Surrogate-model predictions

Q: What does ML-r2SCAN+rVV10 give for Sn(100)/AgInS2(101) (remark: this method failed a lab check: work of separation)?
A: The ideal work of separation (W_sep) is 0.7 J m⁻².

Q: What does ML-r2SCAN+rVV10 give for Im-3m Na(111) on Pm-3m NbO(100)?
A: The ideal work of separation (W_sep) is 1.2 J m⁻².

Q: What does ML-r2SCAN+rVV10 give for CaTi2O4(001)/hexagonal Co(10-10)?
A: The ideal work of separation (W_sep) is 2.3 J m⁻².

Task: estimate the ML-r2SCAN+rVV10 result for Zr5Si3(0001)/HfTe5(010).
Answer: ideal work of separation (W_sep) 1.9 J m⁻²

Task: estimate the ML-r2SCAN+rVV10 result for Cs2SnCl6(111)/RbHoSe2(0001).
Answer: ideal work of separation (W_sep) 0.3 J m⁻²

Q: What does ML-r2SCAN+rVV10 give for Ag(110)/NbIr(101)?
A: The ideal work of separation (W_sep) is 2.4 J m⁻².

Task: estimate the ML-r2SCAN+rVV10 result for VB(010)/Mg(0001).
Answer: ideal work of separation (W_sep) 2.8 J m⁻²

Task: estimate the ML-r2SCAN+rVV10 result for P6422 TaSi2(10-10) on Pm-3n V3Si(100).
Answer: ideal work of separation (W_sep) 4.9 J m⁻²

Task: estimate the ML-r2SCAN+rVV10 result for P31c Si3N4(10-10) on Amm2 BaTiO3(010).
Answer: ideal work of separation (W_sep) 2.2 J m⁻²

Q: What does ML-r2SCAN+rVV10 give for Ni3C(11-23)/Re(10-10)?
A: The ideal work of separation (W_sep) is 4.8 J m⁻².

Q: What does ML-r2SCAN+rVV10 give for PtSe2(0001)/Ni5Ge3(110)?
A: The ideal work of separation (W_sep) is 1.4 J m⁻².

Task: estimate the ML-r2SCAN+rVV10 result for P-6m2 WN(0001) on R-3m Ba3V2O8(0001) (remark: this method failed a lab check: work of separation).
Answer: ideal work of separation (W_sep) 0.8 J m⁻²

Task: estimate the ML-r2SCAN+rVV10 result for NiAl(110) on Ta2Si(101) (CuAl2 structure) (remark: this method has passed no lab check, and failed one on pairs that react).
Answer: separation work 3.6 J m⁻²

Task: estimate the ML-r2SCAN+rVV10 result for Mo2B(001)/LiCl(100) (remark: this method failed a lab check: work of separation).
Answer: ideal work of separation (W_sep) 0.6 J m⁻²

Q: What does ML-r2SCAN+rVV10 give for I4/mmm TiAl3(112) on Cmcm CaAg(010)?
A: The ideal work of separation (W_sep) is 1.5 J m⁻².

Q: What does ML-r2SCAN+rVV10 give for P4/mmm NbRu(101) on P63/mmc TlInS2(0001) (remark: this method failed a lab check: work of separation)?
A: The ideal work of separation (W_sep) is 0.9 J m⁻².